Estimates, from a fitted model

# ML-estimated bulk modulus [GPa]; ML-estimated total thermal conductivity [W/(cm K)]; ML-estimated characteristic Debye temperature [K]
MnCeO₄ 170 0.052 472
Sc₃CsPOF₁₃ 38 0.0161 331
SiPd3 180 0.101 320
Ti₀.₉Ta₀.₁B₁.₉₇ 250 0.87 1074
Mn₀.₆Cd₀.₄Te [#216] 38 0.0182 161
NbErO₄ 180 0.0292 432
FeCl₃O₉ 23 0.0247 266
ZrCo4Sb12 [Im-3] 100 0.0329 310